Estimates, from a fitted model

# ML-estimated fundamental gap [eV]; ML-estimated linear thermal expansion coefficient [ppm/K]; ML-estimated Young's modulus [GPa]
C2/m FeBiS2Br0.6I0.4: 1.05 14.7 47.7
Cu1.52Zn0.48O: 1.88 7.3 49.3
Pmn21 Pr2CdSiS4: 2.26 13.2 74
NbAgS2O7: 3.01 14.1 66
Cs2SnPt3Se6: 1.34 22.5 27.0
Ca(AuTe)2: 0.87 17.2 36.1
Cu0.97Na0.03Zn2AlSe4: 2.38 8.5 74
Nb0.5V1.5O5: 2.28 5.4 95
CaHf4N6: 2.10 7.3 318
La5Se4NO2: 2.17 11.3 91
Ga3CsS5: 3.68 15.3 39.9
CrV(TeS4)2: 1.00 14.8 39.2
PtO0.078S1.872: 0.92 9.6 86
NaEuP: 0.84 21.8 62
Pnn2 Eu2In5BrO9: 2.22 11.4 126
Na2Zn(SiS3)2: 3.72 16.0 38.4
R-3 KSn2P2.5Ta0.5O12: 4.34 8.2 105
CaTi0.59Ge0.41O3: 3.28 11.5 264
Sn0.89La0.11O2: 3.99 4.9 216
Rb2NaSbBr6: 2.40 35.4 19.0
ZnGa2SiS6: 3.57 8.7 68
Nd(InTe2)3: 0.65 14.9 43.1
EuBi4S7: 0.85 14.2 57
I41/amd Lu0.3Pr0.7VO4: 3.42 4.4 120